Estimates, from a fitted model

ML-estimated band-gap energy [electron-volts]
RbYb₀.₉₂Pt₀.₀₈Se₂ = 1.60
Se₀.₈S₀.₂ = 1.96
K₃Li₃In₂Sn₃As₆ = 0.75
Sn₄GaC₂S = 1.04
Cd₃NaPS₆ = 2.94
Hf₂B₄Te₃O₁₆ = 4.45
PSi₀.₉₉Ge₀.₀₁ = 1.89
FeO₇PrSi₂ = 2.65
BaV₂CO₈ = 2.70
Rb₃AlLu₂O₆ = 5.07
Cs2Mg3(SnSe4)2 = 2.17
Y₀.₇Eu₀.₃F₃ = 4.86
TaNa₃S₄ = 3.08
La₃Te₂.₂₈S₁.₇₂ = 1.09
Na8O5Sr = 3.72
Y₀.₅₄S₆Bi₈.₄₆O₇.₅ = 1.41
Li₅Cs₂GaGe₂S₉ = 3.23
LiB(IO₃)₄ = 4.19
NaTlBi8Se13 = 0.56
BaS₉ = 2.61
CaTmPO = 2.10
Sr₂As₄(TeO₆)₃ = 4.05
Ag₂CdSiTe₄ = 1.43
Na₂TiTl₂S₄ (P4₂/mcm) = 2.14